Calculated results with some random noise added

- monoclinic HfO2, Si occupying one Hf site and a single C atom replacing O side by side: approximate HSE06 complex binding energy for total charge +4 2.75 eV